Learned estimates of DFT results for possibly hypothetical materials

According to ML-r²SCAN, Ba₉AcLa₂Al₂InO₁₈ in P1̄ has a mean electron effective mass of 0.6 electron masses.
According to an ML model of the study of adsorption in HSE06 (starting from r²SCAN's structures), a (1 1 1̄)-oriented surface of La₄IrIn in C2/c has an adsorption energy of H by HSE06 of -0.8 eV.
At the ML-r²SCAN level, the Si(001)/HfN interface shows an interface energy of 1.4 J/m².
According to ML-r²SCAN, La5Si3N8 in R-3m (remark: without LO-TO splitting) has a highest zone-center phonon frequency of 880 cm⁻¹.
According to an ML model of the study of a defect (r²SCAN+rVV10, against HSE06's band edges), H at an interstitial site in ReTeSe in P1̄ (remark: further charges may be stable) has a defect's formation energy in mid-gap, under the growth that favours it of 1.4 eV.
According to ML-HSE, SrCu₂Te₂ in Pnma has an estimated band gap of 1.4 eV.
According to ML-HSE, Na₂CaBr₄ in I4/mmm has an estimated band gap of 5.4 eV.
At the ML-r²SCAN level, a (0 0 1)-oriented surface of FeSnSi in P4/nmm shows a work function of 4.4 eV.
At the ML-r²SCAN level, a-HfSiO₄ with a crystalline ZnNiN₂ metal gate (remark: a learned potential made the glass) shows a unrelaxed work of separation of 1.1 J/m².
According to ML-r²SCAN, Mn₂GaO₂N in P3m1 (temperature: 300) has a mean lattice thermal conductivity with one isotope of each element at 300 K by the Boltzmann equation in r2SCAN of 22 W/(m K).
According to ML-r²SCAN, Sr₂GaPtN in P2₁/m has a bulk modulus of 57 GPa.
At the ML model of a learned potential level, GaAsSb glass (atomic ratio Ga:As:Sb = 48:26:26) shows a density of 5.1 g/cm³.
According to ML-r²SCAN, a (1 0 2)-oriented surface of SrCu₂S₂ in I4/mmm has an ionization potential of 3.7 eV.
At the ML-r²SCAN level, a (101̄2)-oriented surface of Mo₂N₃ in P6₃22 shows a surface energy of 1.9 J/m².
According to ML-HSE06 + spin-orbit coupling, an In₀.₀₆₂₅Al₀.₁₈₇₅Ga₀.₇₅As/HgₓZn₁₋ₓSe (x = 0.5625) heterostructure on a (001) MgS₀.₁₈₇₅Se₀.₈₁₂₅ substrate (remark: this method failed a lab check) has an electron barrier from the first layer into the second of -0.8 eV.
At the ML-r²SCAN level, CaTi₁₁B₂₄ in R3̄m shows a bulk modulus of 243 GPa.
According to ML-r²SCAN, the AlGaN₂(101̄0)/TiNi₂Ga interface has an interface energy of 1.0 J/m².
At the ML-RPBE level, a (1 0 2)-oriented surface of Sc₃RhAu₂ in P4/mmm shows an adsorption energy of CO by RPBE of -1.4 eV.
At the ML-r²SCAN level, a (1 1 0)-oriented surface of Ca₃Y₃Ta₂Ge₁₀Mo₃ in Pmn2₁ shows a work function of 3.6 eV.
At the ML-r²SCAN level, LiLaTe2 in Pca21 shows a mean electron effective mass of 0.6 electron masses.
According to ML-r²SCAN+rVV10 with HSE06 band edges, the KPrS₂(101̄4)/monoclinic Ga₂O₃(100) interface (remark: 4f levels left out) has a valence offset (film less substrate) of 2.1 eV.
According to ML-DFT-LDA, a (1 1 1)-oriented surface of Sc₂Si in I4/mcm has a surface energy of 1.7 J/m².
According to ML-r²SCAN, FrGeTe₂IrAu in P1̄ has an electronic permittivity by r2SCAN of 10.
According to ML-r²SCAN, a-HfO₂ with a MnTa metal gate (remark: a learned potential made the glass; this method failed a lab check) has an effective work function of 3.8 eV.